Machine-learning estimates, not calculations

We ran ML-estimated r2SCAN+rVV10 on TiN (100) (Fm3̄m) deposited on PbTe (100) (Fm3̄m) (remark: this method failed a lab check: work of separation) and found that its work of separation is 0.63 J/m².
We ran ML-estimated r2SCAN+rVV10 on PrHg (110) (Pm3̄m) deposited on TaRuSb (110) (F4̄3m) (remark: this method failed a lab check: work of separation) and found that its work of separation is 2.45 J/m².
When MoB₂ (011̄2) (R3̄m) deposited on MoGe₂ (001) (Pnma) is calculated with ML-estimated r2SCAN+rVV10, the work of separation is 3.38 J/m².
We ran ML-estimated r2SCAN+rVV10 on Nb₅Te₄ (110) (I4/m) deposited on NbTe₂ (101̄) (C2/m) and found that its work of separation is 0.48 J/m².
When Fddd TiSi2(111) on Fm-3m NiSi2(111) is calculated with ML-estimated r2SCAN+rVV10, the work of separation is 1.85 J/m².
We ran ML-estimated r2SCAN+rVV10 on ZnTe (111)B (F4̄3m) deposited on KLaS₂ (0001) (R3̄m) and found that its work of separation is 0.53 J/m².
We ran ML-estimated r2SCAN+rVV10 on Th (111) (Fm3̄m) deposited on MoGe₂ (001) (Pnma) and found that its work of separation is 3.64 J/m².
When F-43m GaSb(100) on I4/mmm Ba2SnO4(001) is calculated with ML-estimated r2SCAN+rVV10, the work of separation is 1.02 J/m².